Compound  Symmetry  Functional  Remark  Top optical phonon [cm-1]
TaOBr2  C2  ML-r2SCAN+rVV10  without LO-TO splitting  595
Mn3C2  I4/mmm  ML-r²SCAN  without LO-TO splitting  722
Gd2Dy4Si4Ge2O21  R-3  ML-r²SCAN  without LO-TO splitting  970
Ba2NbN3  C2/c  ML-r²SCAN  without LO-TO splitting  895
HfMnSb2  P-3m1  ML-r2SCAN+rVV10  without LO-TO splitting  211
Fr4Bi2CdCl12  R-3m  ML-r2SCAN+rVV10  without LO-TO splitting  290
Pd2MnGaSe4  I-42m  ML-r²SCAN  without LO-TO splitting  252
C17H12F4O  P-1  ML-r2SCAN+rVV10  without LO-TO splitting  3088